Approximate values from a learned model for known or invented materials (not simulated directly).

BaTiO3/NaSbO3 on Ba0.5Sr0.5TiO3(001) by an ML model of a dielectric-dependent hybrid + SOC (remark: this method failed a lab check) => CBO (NaSbO₃ relative to BaTiO₃) -1.14 eV
Ba₀.₅Ca₀.₅TiO₃–LaGa₀.₂₅Sc₀.₇₅O₃ heterointerface, (001) orientation, at the in-plane lattice constant of BiScO₃ by an ML model of a dielectric-dependent hybrid + SOC (remark: this method failed a lab check) => CBO (LaGa₀.₂₅Sc₀.₇₅O₃ relative to Ba₀.₅Ca₀.₅TiO₃) 2.82 eV
LaAl₀.₇₅Sc₀.₂₅O₃–PbZr₀.₂₅Sn₀.₇₅O₃ heterointerface, (001) orientation, at the in-plane lattice constant of CaSnO₃ by an ML model of a dielectric-dependent hybrid + SOC (remark: this method failed a lab check) => CBO (PbZr₀.₂₅Sn₀.₇₅O₃ relative to LaAl₀.₇₅Sc₀.₂₅O₃) -1.94 eV
PbHf₀.₂₅Ti₀.₇₅O₃–BaHf₀.₂₅Ti₀.₇₅O₃ heterointerface, (001) orientation, at the in-plane lattice constant of La₀.₅Bi₀.₅ScO₃ by an ML model of a dielectric-dependent hybrid + SOC (remark: this method failed a lab check) => CBO (BaHf₀.₂₅Ti₀.₇₅O₃ relative to PbHf₀.₂₅Ti₀.₇₅O₃) 0.02 eV
Ba0.5Pb0.5TiO3/K0.5Ag0.5NbO3 on SrZrO3(001) by an ML model of a dielectric-dependent hybrid + SOC (remark: this method failed a lab check) => CBO (K₀.₅Ag₀.₅NbO₃ relative to Ba₀.₅Pb₀.₅TiO₃) -0.26 eV
potassium tantalate–BiYO₃ heterointerface, (001) orientation, at the in-plane lattice constant of Ba₀.₅Pb₀.₅Sn₀.₅Ti₀.₅O₃ by an ML model of a dielectric-dependent hybrid + SOC (remark: this method failed a lab check) => CBO (BiYO₃ relative to KTaO₃) 0.97 eV
Sr₀.₅Pb₀.₅HfO₃–BaSn₀.₂₅Ti₀.₇₅O₃ heterointerface, (001) orientation, at the in-plane lattice constant of KNbO₃ by an ML model of a dielectric-dependent hybrid + SOC (remark: this method failed a lab check) => CBO (BaSn₀.₂₅Ti₀.₇₅O₃ relative to Sr₀.₅Pb₀.₅HfO₃) -1.14 eV
lead metastannate–La₀.₅Bi₀.₅Al₀.₂₅Sc₀.₇₅O₃ heterointerface, (001) orientation, at the in-plane lattice constant of LaScO₃ by an ML model of a dielectric-dependent hybrid + SOC (remark: this method failed a lab check) => CBO (La₀.₅Bi₀.₅Al₀.₂₅Sc₀.₇₅O₃ relative to PbSnO₃) 0.79 eV
β-Al₁.₅In₀.₅O₃–β-AlIn₀.₂₅Ga₀.₇₅O₃ heterointerface, (001) orientation, at the in-plane lattice constant of β-Al₀.₅In₀.₅GaO₃ by an ML model of a dielectric-dependent hybrid + SOC (remark: this method failed a lab check) => CBO (β-AlIn₀.₂₅Ga₀.₇₅O₃ relative to β-Al₁.₅In₀.₅O₃) -0.31 eV
LaAl₀.₅Lu₀.₅O₃–strontium zirconate heterointerface, (001) orientation, at the in-plane lattice constant of SrTiO₃ by an ML model of a dielectric-dependent hybrid + SOC (remark: this method failed a lab check) => CBO (SrZrO₃ relative to LaAl₀.₅Lu₀.₅O₃) -1.38 eV
β-Al₀.₅In₀.₂₅Ga₁.₂₅O₃–β-Al₀.₇₅In₀.₂₅GaO₃ heterointerface, (001) orientation, at the in-plane lattice constant of β-Al₀.₂₅Ga₁.₇₅O₃ by an ML model of a dielectric-dependent hybrid + SOC (remark: this method failed a lab check) => CBO (β-Al₀.₇₅In₀.₂₅GaO₃ relative to β-Al₀.₅In₀.₂₅Ga₁.₂₅O₃) 0.25 eV
β-Al₀.₅Ga₁.₅O₃–β-Al₁.₂₅Ga₀.₇₅O₃ heterointerface, (010) orientation, at the in-plane lattice constant of β-Al₂O₃ by an ML model of a dielectric-dependent hybrid + SOC (remark: this method failed a lab check) => CBO (β-Al₁.₂₅Ga₀.₇₅O₃ relative to β-Al₀.₅Ga₁.₅O₃) 0.89 eV
strontium hafnate–barium titanate heterointerface, (001) orientation, at the in-plane lattice constant of SrTiO₃ by an ML model of a dielectric-dependent hybrid + SOC (remark: this method failed a lab check) => CBO (BaTiO₃ relative to SrHfO₃) -2.38 eV
lanthanum aluminate–KTa₀.₇₅Nb₀.₂₅O₃ heterointerface, (001) orientation, at the in-plane lattice constant of SrTiO₃ by an ML model of a dielectric-dependent hybrid + SOC (remark: this method failed a lab check) => CBO (KTa₀.₇₅Nb₀.₂₅O₃ relative to LaAlO₃) -2.03 eV
sodium tantalate–Ba₀.₅Pb₀.₅Hf₀.₂₅Ge₀.₇₅O₃ heterointerface, (001) orientation, at the in-plane lattice constant of K₀.₅Ag₀.₅TaO₃ by an ML model of a dielectric-dependent hybrid + SOC (remark: this method failed a lab check) => CBO (Ba₀.₅Pb₀.₅Hf₀.₂₅Ge₀.₇₅O₃ relative to NaTaO₃) -0.18 eV
PbZr0.75Ti0.25O3/BaZrO3 on Sr0.5Pb0.5Hf0.75Ti0.25O3(001) by an ML model of a dielectric-dependent hybrid + SOC (remark: this method failed a lab check) => CBO (BaZrO₃ relative to PbZr₀.₇₅Ti₀.₂₅O₃) 0.92 eV